At the ML-DFT-r2SCAN level, a neutral In vacancy in Ta2InBO8 in P31m (In-rich) shows a total moment difference (final − initial) of 1.18 μ_B. At the ML-r2SCAN+rVV10 level, Ti5Sb4Se in Immm shows a cohesive energy including spin-orbit coupling of 4.41 eV per atom.